Surrogate-model predictions

{"compound": "monoclinic Ga2O3", "system": "1NN complex of Mn at an interstitial site with an interstitial C atom", "method": "surrogate HSE06", "binding energy of the neutral pair [eV]": 0.81}
{"compound": "low quartz (SiO2)", "system": "interstitial F and the Si interstitial side by side", "method": "estimated HSE06", "pair binding energy (F_i(-1) + Si_i(-1) → F_i–Si_i(-2)) [eV]": -0.32}
{"compound": "silicon", "system": "nearest-neighbor pair of a Co_i interstitial and Pd replacing a Si atom", "method": "surrogate HSE06", "binding energy (positive if they attract) (Pd_Si(-1) + Co_i(0) → Pd_Si–Co_i(-1)) [eV]": 1.17}
{"compound": "α-Al2O3", "system": "C at a site normally held by O in the first coordination shell of a single Fe atom replacing Al", "method": "ML-estimated HSE06", "binding energy (positive if they attract) (C_O(+3) + Fe_Al(0) → C_O–Fe_Al(+3)) [eV]": 1.52}
{"compound": "monoclinic HfO2", "space_group": "P21/c", "system": "K on Hf's site next to interstitial Cu", "method": "ML-HSE06", "binding energy (positive if they attract) (K_Hf(+1) + Cu_i(+2) → K_Hf–Cu_i(+3)) [eV]": -0.24}
{"compound": "4H-SiC", "system": "nearest-neighbor pair of a Cl_C substitution and chlorine on the carbon site", "method": "ML-HSE06", "binding energy (positive if they attract) (Cl_C(0) + Cl_C(0) → Cl_C–Cl_C(0)) [eV]": 1.17}